A fitted model's guesses for real and hypothetical materials (not first-principles results).

Task: estimate the ML-r2SCAN result for a Tc3Cu gate electrode on a-ZrO2 (remark: a learned potential made the glass; this method failed a lab check).
Answer: effective work function 4.20 eV

Task: estimate the ML-r2SCAN result for Be3Rb4Se8Sr3 [Ibam, no. 72].
Answer: mean electron mass 0.40 electron masses

Q: What does ML-r2SCAN give for YZrN [P-62m]?
A: The energy of formation is -1.25 eV per atom.

Q: What does ML-r2SCAN give for Hf2N6ScZr3 [C2/m, no. 12]?
A: The shear modulus is 170 GPa.

Q: What does ML-r2SCAN give for amorphous Al25.3Sr18.3O56.3 (remark: a learned potential made the glass)?
A: The static dielectric constant is 10.3.

Q: What does ML-r2SCAN+rVV10 give for BiCl6Tl [P2_1/c, no. 14]?
A: The shear modulus is 7.8 GPa.

Q: What does ML-r2SCAN, quasi-harmonic to first order give for Ce2Y [C2/c, no. 15]?
A: The mean linear thermal expansion at 300 K by r2SCAN is 11.0 10⁻⁶/K.

Q: What does ML-r2SCAN give for the neutral Ga vacancy (V_Ga) in GaMo4S4Te4 [F-43m, no. 216] (Ga-rich)?
A: The defect formation energy is 2.18 eV.

Q: What does ML-r2SCAN with HSE06's shift give for amorphous Ta17.3Al13.1Si2.3O67.4 (remark: a learned potential made the glass; this method failed a lab check)?
A: The estimated Tauc gap is 4.90 eV.

Task: estimate the ML-r2SCAN with hybrid band edges result for the WS2 monolayer/a-B2Ca2O5 interface (remark: a learned potential made the glass; this method failed a lab check).
Answer: electron barrier 3.23 eV

Task: estimate the ML-r2SCAN result for Sr3Mn2IrO9 [P-3m1].
Answer: bulk modulus 165 GPa

Q: What does ML-r2SCAN+U give for AgCCl18W6 [P1, no. 1]?
A: The bulk modulus is 13.5 GPa.

Task: estimate the ML-r2SCAN+rVV10 with HSE06 band edges result for P63/mmc WS2(0001) on P-4m2 CdZnTe2(100) [zincblende (110)].
Answer: valence offset (film less substrate) -0.13 eV

Q: What does ML-r2SCAN give for Ti3Pd5 on Si(001)?
A: The interface energy is -0.01 J/m².

Q: What does ML-r2SCAN+rVV10 give for an AsO3Rb(10-14) slab [R3c, no. 161]?
A: The surface energy is 0.35 J/m².

Task: estimate the ML-HSE06 result for amorphous Si20.7Al19.8O36.3N23.2 (remark: a learned potential made the glass).
Answer: estimated gap with tail states 4.35 eV

Q: What does an ML model of a dielectric-dependent hybrid+SOC give for the KNbO3/KTaxNb1−xO3 (x = 0.5) heterojunction (substrate: YLuO3(001)) (remark: this method failed a lab check)?
A: The hole barrier from the first layer into the second is 0.11 eV.

Q: What does ML-r2SCAN+U give for the neutral O vacancy (V_O) in C5H5CuN6O [P2_1/c, no. 14] (O-rich)?
A: The defect formation energy is 3.27 eV.

Task: estimate the ML-r2SCAN result for amorphous SiO2/HfO2 with an oxide layer of 50% Mg and 50% Zr, at 3.6×10¹⁴ cations/cm² (remark: a learned potential made the glass; this method failed a lab check; the HfO2 is largely crystalline).
Answer: threshold shift -0.186 V

Q: What does ML-r2SCAN+rVV10 with HSE06 band edges give for SrSe(100) contacted by AuSn(10-10) (remark: this method failed a lab check)?
A: The electron barrier is 1.29 eV.

Q: What does ML-r2SCAN+rVV10 give for amorphous germanium-boron-tellurium-selenium (16 at.% Ge, 6 at.% B, 50 at.% Te and 28 at.% Se) (remark: a learned potential made the glass)?
A: The Young's modulus is 17.6 GPa.

Task: estimate the ML-r2SCAN result for Al alloyed with Zr (T = 900 K).
Answer: free energy of segregation to grain boundaries -0.42 eV

Q: What does ML-r2SCAN+rVV10 give for amorphous N60Mg28Ba12 oxide (remark: a learned potential made the glass)?
A: The density is 3.68 g/cm³.

Task: estimate the ML-HSE06+SOC result for the InAs/Al0.9375Ga0.0625As0.375Sb0.625 heterojunction (substrate: In0.8125Ga0.1875As(110)) (remark: this method failed a lab check).
Answer: hole barrier from the first layer into the second 0.00 eV